Estimated by a model fitted to DFT

F on O's site next to interstitial vanadium (V, which isn't a vacancy) in cubic Sc2O3 (space group Ia-3) was studied in ML-predicted HSE06, where its association energy ((F_O–vanadium_i)⁻ from F_O⁰ + vanadium_i⁻, energy released on pairing) equals 0.88 eV.

Within ML-estimated HSE06, a complex of Be substituting for Zn and the O vacancy in wurtzite ZnO is found to have a E_B (neutral) of -0.2 eV.

Within surrogate HSE06, the As-on-N substitution and Sc at a site normally held by Al side by side in w-AlN is found to have a binding energy associated with As_N(+3) + Sc_Al(0) + h⁺ → As_N–Sc_Al(+4) of 0.66 eV.

Within ML-predicted HSE06, the Ni_Hf-Zr_Hf pair in monoclinic HfO2 is found to have a binding energy (positive if they attract) (Ni_Hf(-1) + Zr_Hf(0) → Ni_Hf–Zr_Hf(-1)) of 0.03 eV.